Estimated by a model fitted to DFT

We ran surrogate hybrid DFT (HSE06) on a complex of a Sb atom occupying a C lattice site and a Te atom occupying a C lattice site in 4H-silicon carbide and found that its binding energy Eb (positive means attraction) for (Sb_C–Te_C)⁺ from Sb_C⁺ + Te_C⁰ is -0.13 eV.

We ran ML-estimated hybrid DFT (HSE06) on a complex of a Mg atom occupying a Zn lattice site and a C interstitial defect in wurtzite zinc oxide and found that its binding energy Eb (positive means attraction) for (Mg_Zn–Cᵢ)⁰ from Mg_Zn⁰ + Cᵢ⁰ is 0.11 eV.